ML-r²SCAN+rVV10 predicts that La$_6$Bi$_3$As$_2$Se (C2/m) has an energy of the lowest-lying plasmon of 0.7 eV. ML-r²SCAN predicts that MgTi2Ta (P4/mmm) has an energy of the lowest-lying plasmon of 16.3 eV. ML-r²SCAN gives Sr$_2$Ni$_4$CdSb$_3$ (Cm) an energy of the lowest-lying plasmon of 13.4 eV. ML-r²SCAN predicts that ordered Ti$_2$Al$_{0.5}$In$_{0.5}$N (P-6m2) has an energy of the lowest-lying plasmon of 14.5 eV. ML-r²SCAN predicts that BaCu$_4$Te$_4$ (P-31m) has an energy of the lowest-lying plasmon of 9.0 eV. ML-r²SCAN gives Hf$_2$PdZn$_6$ (P-3m1) an energy of the lowest-lying plasmon of 14.1 eV. ML-r²SCAN predicts that Ti$_2$Nb$_6$Ni (P-3) has an energy of the lowest-lying plasmon of 12.5 eV. ML-r²SCAN gives Pt$_2$BiTe (P-6m2) an energy of the lowest-lying plasmon of 15.3 eV. ML-r²SCAN gives CrAs$_2$ (C2/m) an energy of the lowest-lying plasmon of 20.1 eV. ML-r²SCAN gives Ce3Cu14Si9Rh2Au7 (Pmma) an energy of the lowest-lying plasmon of 14.8 eV. ML-r²SCAN gives Ir2NiMg8 (Immm) an energy of the lowest-lying plasmon of 13.5 eV. ML-r²SCAN predicts that Ta$_2$VNi$_6$Ga$_3$ (I4/mmm) has an energy of the lowest-lying plasmon of 17.0 eV. ML-r²SCAN predicts that LaRuSb (P-62m) has an energy of the lowest-lying plasmon of 14.3 eV. ML-r²SCAN predicts that MgNiTi$_4$ (F-43m) has an energy of the lowest-lying plasmon of 14.8 eV. ML-r²SCAN predicts that Ca3Cu6Sn5 (Immm) has an energy of the lowest-lying plasmon of 13.1 eV. ML-r²SCAN predicts that ScMgNiB (Pn-3m) has an energy of the lowest-lying plasmon of 14.1 eV.